Machine-learning estimates, not calculations

## alpha-beryllium oxide, In_{Be}–V_{O}
estimated HSE06 results
E_b (Fermi level at the conduction band minimum, > 0 is attractive): 2.74 eV

## tungstenite (tungsten disulfide) (P63/mmc), Re_{W}–Na_{i}
surrogate HSE06 results
E_b (Re_{W}⁻¹ + Na_{i}⁺¹ ⇌ (Re_{W}–Na_{i})⁰, > 0 is attractive): 0.44 eV